Surrogate-model predictions

ML-estimated HSE06 hybrid DFT gives a W–C defect pair (W(Ga)–C(Ga)) in monoclinic gallium(III) oxide a binding energy of the complex (positive = bound) for neutral defects of 0.44 eV.
estimated HSE06 hybrid DFT gives an O–N defect pair (O(i)–N(i)) in α-quartz silica (space group P3221, no. 154) (remark: shallow levels aren't counted) a charge-state transition level (−/3−) referenced to the VBM of 6.21 eV.
estimated HSE06 hybrid DFT gives Mo on Hf's site next to Na on Hf's site in HfO2 (space group Pca21) (remark: shallow levels aren't counted) a charge-state transition level (6−/7−) referenced to the VBM of 5.82 eV.
ML-HSE06 hybrid DFT predicts that a Sb–Cl defect pair (Sb(Ce)–Cl(O)) in ceria (cerium dioxide) (space group Fm-3m, no. 225) has a binding energy of the complex (positive = bound) for (Cl(O)-Sb(Ce))⁰ formed from Cl(O)⁺ + Sb(Ce)⁻ of 0.65 eV.
ML-estimated HSE06 hybrid DFT gives a S–F defect pair (S(C)–F(C)) in 4H-silicon carbide (space group P63mc, no. 186) a binding energy of the complex (positive = bound) for (F(C)-S(C))⁰ formed from F(C)⁰ + S(C)⁰ of 1.71 eV.
ML-predicted HSE06 hybrid DFT gives a Sb–Mg defect pair (Sb(B)–Mg(B)) in boron nitride (space group F-43m, no. 216) a binding energy of the complex (positive = bound) for (Mg(B)-Sb(B))⁰ formed from Mg(B)⁻ + Sb(B)⁺ of 0.93 eV.
ML-HSE06 hybrid DFT predicts that a Li–Ba defect pair (Li(i)–Ba(Mg)) in magnesium oxide (space group Fm-3m, no. 225) (remark: shallow levels aren't counted) has a charge-state transition level (+/−) referenced to the VBM of 6.49 eV.
estimated HSE06 hybrid DFT gives a Si–F defect pair (Si(Ti)–F(O)) in anatase (titanium dioxide) a binding energy of the complex (positive = bound) for Fermi energy at mid-gap of 0.07 eV.